| formula | space group | case | functional | remark | result |
|---|---|---|---|---|---|
| fcc Th (111)/cubic Cs2TeBr6 (110) | - | - | ML-r2SCAN+rVV10 | this method failed a lab check | work of separation W_sep 1.4 J m⁻² |
| orthorhombic VRu2B4(211) surface | Immm | - | ML-r2SCAN | - | surface energy 2.4 J m⁻² |
| β-Al0.5In0.25Ga1.25O3/β-Al1.25In0.25Ga0.5O3 interface (substrate: β-Al0.25In0.5Ga1.25O3(010)) | - | - | an ML model of a dielectric-dependent hybrid + spin-orbit coupling | this method failed a lab check | conduction-band offset (β-Al1.25In0.25Ga0.5O3 minus β-Al0.5In0.25Ga1.25O3) 0.5 eV |
| H-terminated diamond (111) with a Ti2N overlayer | - | - | ML-r2SCAN | - | interfacial energy per unit area (γ_int) 1.4 J m⁻² |
| cubic Ba2Ti3O8 | P4_332 | - | ML-r2SCAN | - | high-frequency dielectric constant ε_∞ (r2SCAN) 4.5 |
| ZrMo2 | I4/mmm | (110) surface | an ML model of the study of adsorption in HSE06+D4 (starting from r2SCAN's structures) | - | OH adsorption energy (HSE06+D4) -2.1 eV |
| Pnma IrSi(101) on Fm-3m LiF(100) | - | - | ML-r2SCAN+rVV10 | this method failed a lab check | work of separation W_sep 0.4 J m⁻² |
| monoclinic CdBeSe2 | P2_1/m | - | ML-r2SCAN | - | electron band mass 0.21 m₀ |